{"formula": "Co2P2O7", "sg": "C2/m", "case": "(40-1) surface", "xc": "ML-r²SCAN+rVV10", "surface energy per unit area [J m⁻²]": 0.92}
{"formula": "CsTe3YZn", "sg": "Cmcm", "case": "(130) facet", "xc": "ML-r²SCAN+U", "surface energy per unit area [J m⁻²]": 0.28}
{"formula": "Fe3RuTa2", "sg": "P6_3/mmc", "case": "(10-13) facet", "xc": "ML-r2SCAN", "surface energy per unit area [J m⁻²]": 2.84}
{"formula": "Ca4MgGa", "sg": "P4/mmm", "case": "(111) surface", "xc": "ML-r2SCAN", "surface energy per unit area [J m⁻²]": 0.60}
{"formula": "Pb6Se5", "sg": "C2/m", "case": "(021) facet", "xc": "ML-r²SCAN+rVV10", "surface energy per unit area [J m⁻²]": 0.36}
{"formula": "CoHoO5Ti", "sg": "P-1", "case": "(10-1) facet", "xc": "ML-r²SCAN+U+rVV10", "surface energy per unit area [J m⁻²]": 1.56}
{"formula": "CoGa2S4", "sg": "P-3m1", "case": "(10-10) facet", "xc": "ML-r2SCAN", "surface energy per unit area [J m⁻²]": 0.48}
{"formula": "AgCaO4P", "sg": "Cmcm", "case": "(010) facet", "xc": "ML-r2SCAN", "surface energy per unit area [J m⁻²]": 0.66}
{"formula": "Os3Rh3W", "sg": "R-3", "case": "(01-12) facet", "xc": "ML-r2SCAN", "surface energy per unit area [J m⁻²]": 2.93}
{"formula": "AlC3Gd3", "sg": "Pnma", "case": "(100) facet", "xc": "ML-r2SCAN", "surface energy per unit area [J m⁻²]": 1.15}
{"formula": "Mn2RbTe3Tl", "sg": "P2/m", "case": "(131) facet", "xc": "ML-r²SCAN+rVV10", "surface energy per unit area [J m⁻²]": 0.33}
{"formula": "Nb2O5", "sg": "C2/c", "case": "(111) facet", "xc": "ML-r²SCAN+rVV10", "surface energy per unit area [J m⁻²]": 1.03}
{"formula": "Sc2RuAl", "sg": "Pcca", "case": "(111) surface", "xc": "ML-r2SCAN", "surface energy per unit area [J m⁻²]": 1.63}
{"formula": "MgNSc3", "sg": "P2_1/m", "case": "(20-1) facet", "xc": "ML-r2SCAN", "surface energy per unit area [J m⁻²]": 1.20}
{"formula": "LaNi2Si2", "sg": "I4/mmm", "case": "(103) facet", "xc": "ML-r2SCAN", "surface energy per unit area [J m⁻²]": 1.26}
{"formula": "C14H15N3", "sg": "Cc", "case": "(101) facet", "xc": "ML-r²SCAN+rVV10", "surface energy per unit area [J m⁻²]": 0.12}
{"formula": "Al8Nb10Ru4Ti5Zr3", "sg": "P1", "case": "(11-1) facet", "xc": "ML-r²SCAN+rVV10", "surface energy per unit area [J m⁻²]": 2.46}
{"formula": "NSb3Te6", "sg": "R3m", "case": "(0001) facet", "xc": "ML-r²SCAN+D4", "surface energy per unit area [J m⁻²]": 0.11}
{"formula": "Fe3Ni13", "sg": "Im-3m", "case": "(310) surface", "xc": "ML-r2SCAN", "surface energy per unit area [J m⁻²]": 2.57}
{"formula": "F6S", "sg": "Pnma", "case": "(100) facet", "xc": "ML-r²SCAN+rVV10", "surface energy per unit area [J m⁻²]": 0.10}
{"formula": "Pt4S5Zn", "sg": "I-4m2", "case": "(112) facet", "xc": "ML-r2SCAN", "surface energy per unit area [J m⁻²]": 0.99}
{"formula": "Co7ZnB4", "sg": "Pmm2", "case": "(110) surface", "xc": "ML-r2SCAN", "surface energy per unit area [J m⁻²]": 2.48}
{"formula": "Be6Cu", "sg": "R-3", "case": "(0001) facet", "xc": "ML-PBEsol", "surface energy per unit area [J m⁻²]": 1.90}
{"formula": "Au3Mg3Sn2", "sg": "R3m", "case": "(01-18) facet", "xc": "ML-r2SCAN", "surface energy per unit area [J m⁻²]": 0.67}
{"formula": "GaZn2Zr", "sg": "P4/mmm", "case": "(111) facet", "xc": "ML-r2SCAN", "surface energy per unit area [J m⁻²]": 1.73}
{"formula": "LaSTe", "sg": "Pnma", "case": "(211) facet", "xc": "ML-r²SCAN+rVV10", "surface energy per unit area [J m⁻²]": 0.66}
{"formula": "Ag4Ga2Sr", "sg": "I4/mmm", "case": "(301) facet", "xc": "ML-r2SCAN", "surface energy per unit area [J m⁻²]": 0.79}
{"formula": "Cl4K2Te", "sg": "I4/mmm", "case": "(213) facet", "xc": "ML-r²SCAN+rVV10", "surface energy per unit area [J m⁻²]": 0.20}
{"formula": "Gd7USi8O28", "sg": "P1", "case": "(01-1) surface", "xc": "ML-r2SCAN", "surface energy per unit area [J m⁻²]": 1.01}
{"formula": "Zr10B3Ga3", "sg": "Fmm2", "case": "(100) surface", "xc": "ML-r2SCAN", "surface energy per unit area [J m⁻²]": 1.91}
{"formula": "Ti3VIr2O", "sg": "Fd-3m", "case": "(100) surface", "xc": "ML-r2SCAN", "surface energy per unit area [J m⁻²]": 2.59}
{"formula": "F40FeGa7Mg8", "sg": "C2", "case": "(40-1) facet", "xc": "ML-r2SCAN", "surface energy per unit area [J m⁻²]": 0.75}